A fitted model's guesses for real and hypothetical materials (not calculations).

LiNbO$_2$(0001) with a V$_2$AlC(0001) overlayer
functional: ML-r2SCAN+rVV10
shortest distance across: 2.88 Å

ZnRh$_2$O$_4$(110) with a TiIr$_3$(100) overlayer
functional: ML-r2SCAN+rVV10
interface dipole: -0.20 eV

monoclinic CuGaSeS (Cc, No. 9), at 300 K
functional: ML-DFT (r2SCAN)
frequency below which heat is carried (50%): 36.0 cm-1

trigonal Mg$_3$Cd$_3$Mo$_2$O$_{10}$ (P31m, No. 157)
functional: ML-DFT (r2SCAN)
cohesive energy: 4.78 eV/atom